Machine-learning estimates, not calculations

According to surrogate r2SCAN+rVV10, hexagonal ScTe(10-11) with a Cu3Au-type VIr3(100) overlayer has an ideal work of separation of 3.76 J m-2.
According to surrogate r2SCAN+rVV10, rhombohedral Sr2NI(0001) with a Cu3Au-type HfIr3(110) overlayer (remark: this method failed a lab check: work of separation) has an ideal work of separation of 0.68 J m-2.
According to surrogate r2SCAN+rVV10, R-3m SrCN2(01-12) on C2/c Ba2ZnO3(001) has an ideal work of separation of 0.88 J m-2.
At the surrogate r2SCAN+rVV10 level, cubic CoAl(100) with an orthorhombic IrGe(011) overlayer shows an ideal work of separation of 4.21 J m-2.
At the surrogate r2SCAN+rVV10 level, P-3m1 SiTe2(10-10) on P4/mmm MnPd(001) shows an ideal work of separation of 2.21 J m-2.
According to surrogate r2SCAN+rVV10, L12 Ni3Si(111) with an orthorhombic IrSi(101) overlayer has an ideal work of separation of 4.02 J m-2.
At the surrogate r2SCAN+rVV10 level, orthorhombic SrH2(100) with a tetragonal MgH2(100) overlayer shows an ideal work of separation of 0.73 J m-2.
At the surrogate r2SCAN+rVV10 level, cubic TiIr3(111) with an α-Ti3AlC2(0001) overlayer shows an ideal work of separation of 5.52 J m-2.
According to surrogate r2SCAN+rVV10, P-62m Pd2Si(10-10) on P63/mmc SrIn2P2(0001) (remark: this method failed a lab check: work of separation) has an ideal work of separation of 2.34 J m-2.
According to surrogate r2SCAN+rVV10, rhombohedral IrF3(10-11) with a body-centered cubic Nb(110) overlayer (remark: this method failed a lab check: work of separation) has an ideal work of separation of 4.5 J m-2.
According to surrogate r2SCAN+rVV10, rhombohedral Bi(01-12) with a CsCl-type YAg(110) overlayer has an ideal work of separation of 1.74 J m-2.
According to surrogate r2SCAN+rVV10, hexagonal TiSe(10-10) with a CaCu5-type ThIr5(10-10) overlayer has an ideal work of separation of 3.05 J m-2.